Predictions of a model fitted to DFT for known or invented materials (not first-principles results)

We ran ML-r²SCAN on SrAl2Si2O8 (C2/c) and found that its ε(0) is 7.4. We ran ML-r²SCAN on the V(Al)^{0} defect in Y5Al2 intermetallic (No. 72) (Al-rich) and found that its energy of formation is 2.37 eV. When Li5BrCl4 (No. 166) is calculated with ML-HSE, the high-frequency relative permittivity is 2.90. We ran ML-r2SCAN+rVV10 on Ni(111) on a NaCl(001) substrate (remark: this method failed a lab check) and found that its interface separation energy is 0.47 J/m². When the potassium silver aluminum chloride KAgAl2Cl8 (No. 148) is calculated with ML-r2SCAN+rVV10, the K0 is 15.8 GPa. When BaCuBi (P63/mmc) is calculated with ML-r²SCAN, the plasma frequency is 0.68 eV. When Ba12PdPt5 (C2/m) is calculated with ML-r2SCAN+rVV10, the K0 is 14.9 GPa. We ran ML-r²SCAN on SiPO5H (No. 15) (at 300 K) and found that its isotopically pure lattice thermal conductivity is 14.2 W/(m K). We ran ML-r²SCAN on the V(Ti)^{0} defect in titanium aluminum phosphide Ti6AlP (No. 187) (Ti-rich) and found that its energy of formation is 1.82 eV. When a-Ge-Te-S (35 at.% Te and 24 at.% S, balance Ge) is calculated with ML-r²SCAN (remark: a learned potential made the glass), the static relative permittivity is 19.7. We ran ML-r²SCAN on scandium oxyhydroxide (No. 8) and found that its mh is 2.24 m_e. When single-layer MoSSe (S side down)/In(001) is calculated with ML-r2SCAN+rVV10, the Wad (unrelaxed) is 0.45 J/m². When Pt12BNi4RhO44Br10 (No. 3) is calculated with ML-r²SCAN, the K0 is 76 GPa. When NiAs2S4 (No. 1) is calculated with ML-r²SCAN, the electron band mass is 1.33 m_e. When the Sr(Al) defect in LAO (No. 63) (in the growth that favours it most) is calculated with ML-r2SCAN with HSE06 band edges (remark: further charges may be stable), the formation energy ΔEf with the Fermi level at the center of the bandgap is 2.25 eV. We ran ML-r²SCAN on the potassium calcium scandium oxide KCaSc3O6 (No. 139) and found that its formation enthalpy is -3.38 eV per atom. We ran ML-r²SCAN on a dilute La solute in Pt (P63/mmc) and found that its heat of solution ΔH_sol from the pure element is -2.64 eV. When amorphous Si50Al35Li9Sr6 oxide is calculated with ML-r²SCAN (remark: a learned potential made the glass), the static relative permittivity is 5.93. We ran ML-r2SCAN+rVV10 with HSE06 band edges on Si on V's site in V2O3(TeO3)2 (P21/c) (remark: further charges may be stable) and found that its (0/-) thermodynamic transition level above the valence band edge is 1.32 eV. When single-layer antimonene/Pt3Sn(111) is calculated with ML-r2SCAN+rVV10, the Wad (unrelaxed) is 1.66 J/m². We ran ML-r2SCAN+U on Sr2FeB2O6 (No. 12) (at 300 K) and found that its isotopically pure lattice thermal conductivity is 3.4 W/(m K). We ran ML-r2SCAN+rVV10 on TaO2(110) on PdCu3(111) (remark: this method failed a lab check) and found that its work of separation per unit area is 1.55 J/m². We ran ML-r²SCAN on Ba8La8Cu4PdAu (C2/m) and found that its K0 is 17.0 GPa. We ran ML-r²SCAN on the calcium radium oxide CaRa4O5 (No. 87) and found that its mh is 1.21 m_e.